Formula & Space group & System & Method & Ionization energy [eV] \\
\hline
hexagonal FeCsO₂(101̄3) surface & P6₃/mmc, no. 194 & from the bulk band edges & ML-HSE06 & 4.48 \\